These calculated values have been blurred a little, so none is exact

When the first-neighbour pair formed by a single Be atom replacing B and one B atom in place of a host N atom in h-BN (P63/mmc) is calculated with approximate HSE06 (remark: B_N–Be_B(+3) may not be converged; B_N(+1) may not be converged), the binding energy (positive if they attract) (Fermi level at the valence band's top) is 5.88 eV.
We ran approximate HSE06 on substitutional Mo on the In site paired with the In vacancy at nearest-neighbour distance in bixbyite In2O3 and found that its binding energy (attraction positive) for Mo_In(+1) + v_In(-1) → Mo_In–v_In(0) is 3.57 eV.